A machine-learned model estimated all of the following values to approximate the stated functional; they are not calculations or measurements. Some random noise has been added.

The estimated HSE06 hybrid DFT interstitial detachment energy (cost of moving the added interstitial far from the cluster, all species neutral) for interstitial C added to a dopant-vacancy complex of composition Be3V in silicon is about 3.66 eV.
For the interstitial binding energy (relative to the existing neutral cluster and a distant neutral interstitial, positive if bound) for Mn at an interstitial site held at a vacancy whose nearest neighbours include one C in Si, the estimated HSE06 hybrid DFT value is about 4.36 eV.
This section concerns the F_Ge–Fe_i center in zincblende Si0.5Ge0.5 (F-43m, an ordered alloy), whose binding energy (positive if they attract) (between neutral defects) in estimated HSE06 hybrid DFT is about 2.6 eV.
We consider substitutional beryllium next to substitutional tungsten in Si, for which the estimated HSE06 hybrid DFT binding energy (positive if they attract) (between neutral defects) is 0.7 eV.
Density functional theory with estimated HSE06 hybrid DFT puts the capture energy (drop in energy on adding one neutral interstitial to the neutral cluster) for the Co interstitial held at the CV complex in germanium (Ge) at 4.1 eV.
Result for the B_Si–Nb_Si complex in Si, estimated HSE06 hybrid DFT level, binding energy (positive if they attract) (between neutral defects): 2.1 eV.
Estimated HSE06 hybrid DFT trap binding energy (last interstitial only, all species neutral, positive if trapped) for an extra N atom between lattice sites attached to a cluster of four N substituted next to a vacancy in diamond cubic Si (Fd-3m): about 1.9 eV.
Within the estimated HSE06 hybrid DFT approximation, the binding energy (positive if they attract) (between neutral defects) for Re on Si's site next to interstitial Nb in diamond cubic Si (Fd-3m) takes the value 2.07 eV.
Based on estimated HSE06 hybrid DFT, the incremental interstitial binding energy for Li at an interstitial site trapped by the Bi4V cluster in silicon-I (remark: all defects neutral) is estimated at 0.7 eV.
Property: association energy (neutral pair from neutral constituents, > 0 is attractive); system: a pair made of substitutional copper and substitutional silver in Ge; estimated HSE06 hybrid DFT value: 0.66 eV.
